# Approximate values from a learned model for possibly hypothetical materials (not simulated directly)

When a-Ge$_9$Sb$_{20}$Te$_{37}$Se$_{34}$ is calculated with ML-r2SCAN+rVV10 (remark: a learned potential made the glass), the energy of formation from the elements is -0.06 eV atom⁻¹. When a-Ge$_{19}$As$_{28}$Se$_{53}$ is calculated with ML-r2SCAN+rVV10 (remark: a learned potential made the glass), the energy of formation from the elements is -0.10 eV atom⁻¹. When a-(Ta$_2$O$_5$)$_{0.415}$(In$_2$O$_3$)$_{0.28}$(SiO$_2$)$_{0.305}$ is calculated with ML-r2SCAN+rVV10 (remark: a learned potential made the glass), the energy of formation from the elements is -2.69 eV atom⁻¹. When amorphous Al85K15 oxynitride with 28% N is calculated with ML-r2SCAN+rVV10 (remark: a learned potential made the glass), the energy of formation from the elements is -2.54 eV atom⁻¹. When Co$_{43}$Ir$_{42}$As$_{15}$ metallic glass is calculated with ML-r2SCAN (remark: a learned potential made the glass), the energy of formation from the elements is 0.07 eV atom⁻¹. When amorphous tungsten tin indium germanium oxide (Sn/(W+Sn+In+Ge) = 0.31, In/(W+Sn+In+Ge) = 0.22, Ge/(W+Sn+In+Ge) = 0.11) is calculated with ML-r2SCAN+rVV10 (remark: a learned potential made the glass), the energy of formation from the elements is -1.96 eV atom⁻¹. We ran ML-r2SCAN+rVV10 on amorphous In54Sb17Li16Na13 oxide (remark: a learned potential made the glass) and found that its energy of formation from the elements is -1.83 eV atom⁻¹. We ran ML-r2SCAN+rVV10 on amorphous Cr32N27Si31B10 at 2.757 g/cm³ (remark: a learned potential made the glass) and found that its energy of formation from the elements is -0.30 eV atom⁻¹. When a-(SiO$_2$)$_{0.765}$(Al$_2$O$_3$)$_{0.204}$(B$_2$O$_3$)$_{0.031}$ is calculated with ML-r2SCAN+rVV10 (remark: a learned potential made the glass), the energy of formation from the elements is -2.99 eV atom⁻¹. We ran ML-r2SCAN+rVV10 on a-(SiO$_2$)$_{0.79}$(TeO$_2$)$_{0.21}$ (remark: a learned potential made the glass) and found that its energy of formation from the elements is -2.56 eV atom⁻¹. When amorphous Cr40Ti39Si21 oxide is calculated with ML-r2SCAN+rVV10 (remark: a learned potential made the glass), the energy of formation from the elements is -2.73 eV atom⁻¹. When a-Y$_{0.71}$Ca$_{0.29}$O$_{0.952}$N$_{0.269}$ is calculated with ML-r2SCAN+rVV10 (remark: a learned potential made the glass), the energy of formation from the elements is -3.07 eV atom⁻¹. When a-Ge$_9$Sb$_{18}$Te$_{73}$ is calculated with ML-r2SCAN+rVV10 (remark: a learned potential made the glass), the energy of formation from the elements is 0.05 eV atom⁻¹. When a-Ni$_{23}$Mo$_{20}$B$_{57}$ is calculated with ML-r2SCAN (remark: a learned potential made the glass), the energy of formation from the elements is -0.09 eV atom⁻¹. When a-(Bi$_2$O$_3$)$_{0.67}$(Nb$_2$O$_5$)$_{0.33}$ is calculated with ML-r2SCAN+rVV10 (remark: a learned potential made the glass), the energy of formation from the elements is -1.97 eV atom⁻¹. When a-Ta$_{44}$Mo$_{15}$B$_{41}$ is calculated with ML-r2SCAN (remark: a learned potential made the glass), the energy of formation from the elements is -0.28 eV atom⁻¹. When Co$_{63}$Ti$_{29}$W$_8$ metallic glass is calculated with ML-r2SCAN (remark: a learned potential made the glass), the energy of formation from the elements is -0.04 eV atom⁻¹. When a-(GeO$_2$)$_{0.7}$(BaO)$_{0.16}$(SrO)$_{0.14}$ is calculated with ML-r2SCAN+rVV10 (remark: a learned potential made the glass), the energy of formation from the elements is -2.15 eV atom⁻¹. When amorphous P52Sn42Zn6 oxide is calculated with ML-r2SCAN+rVV10 (remark: a learned potential made the glass), the energy of formation from the elements is -2.07 eV atom⁻¹. When a-(Ga$_2$O$_3$)$_{0.543}$(In$_2$O$_3$)$_{0.21}$(Al$_2$O$_3$)$_{0.152}$(ZnO)$_{0.095}$ is calculated with ML-r2SCAN+rVV10 (remark: a learned potential made the glass), the energy of formation from the elements is -2.13 eV atom⁻¹. We ran ML-r2SCAN+rVV10 on a-Sn$_{32}$Te$_{25}$Se$_5$S$_{38}$ (remark: a learned potential made the glass) and found that its energy of formation from the elements is -0.20 eV atom⁻¹. When a-(SiO$_2$)$_{0.611}$(Na$_2$O)$_{0.264}$(La$_2$O$_3$)$_{0.125}$ is calculated with ML-r2SCAN+rVV10 (remark: a learned potential made the glass), the energy of formation from the elements is -2.97 eV atom⁻¹. When a-(Ga$_2$O$_3$)$_{0.76}$(Al$_2$O$_3$)$_{0.17}$(Y$_2$O$_3$)$_{0.07}$ is calculated with ML-r2SCAN+rVV10 (remark: a learned potential made the glass), the energy of formation from the elements is -2.34 eV atom⁻¹. We ran ML-r2SCAN+rVV10 on a-(Bi$_2$O$_3$)$_{0.51}$(La$_2$O$_3$)$_{0.49}$ (remark: a learned potential made the glass) and found that its energy of formation from the elements is -2.47 eV atom⁻¹.